formula, space group, method, remark, result
TaSbO4, Pc, ML-HSE06, -, optical dielectric constant 4.9
SrZn2Sb2, #164, ML-PBEsol+U, without LO-TO splitting, highest Γ-point phonon frequency 171 1/cm
amorphous silicon aluminum boron oxynitride (Si0.63Al0.27B0.1O1.146N0.446), -, ML-r2SCAN with HSE06's shift, a learned potential made the glass; this method failed a lab check, estimated optical band gap E_g from the Tauc plot 5.6 eV
bilayer Cl2Te2Se, -, ML-r2SCAN+rVV10, this method failed a lab check, separation energy per unit area 0.28 J/m2